These calculated values have been blurred a little, so none is exact

compound	system	functional	transition level above valence band (+1/0) [eV]
α-Al2O3	C_O-V_O complex	approximate HSE06	4.03